Estimates, from a fitted model

# ML-estimated modulus of elasticity [gigapascals]; ML-estimated formation enthalpy per atom [eV/atom]
H0.75Cl0.25: 6.8 -0.16
Co0.2Rh0.8: 336 0.02
Hf0.2Nb0.8B2: 540 -0.79
MnSi2: 291 -0.28
SrMnN2: 149 -0.78
Ge3Zn2NiN: 127 -0.12
SrNaTe: 40.9 -1.25
Y2Te3: 55 -1.61
Ag2VHO4: 37.5 -1.30
Zr0.7W0.3C: 454 -0.80
P-3m1 Mg2.98Y0.02Sb2: 40.3 -0.49
NbCd2: 144 0.04
TiSn2: 138 -0.34
NbYbWC3: 369 -0.51
Li16.42Si3.3Ge0.7: 50 -0.26
Ti0.62V0.38N: 402 -1.56
R-3m Ga2Fe5: 157 -0.14
Ta0.1Fe0.9: 221 -0.05
ordered Hf0.4Zr0.6 (P63/mmc): 110 -0.06
Sr(HO)2: 48.4 -2.01
Hf0.4Nb0.6B2: 541 -0.87
Nd0.63Pr0.27Fe4P12: 274 -0.57
Sc10Cr8C15: 262 -0.55
GdPd2.92Si0.08: 147 -0.84